Estimated by a model fitted to DFT

compound & theory & interface separation energy [J/m²] \\
\hline
scheelite-type SrZnF$_4$(001)/hexagonal ZnO(10$\bar{1}$0) stack & ML-predicted r2SCAN+rVV10 & 1.18 \\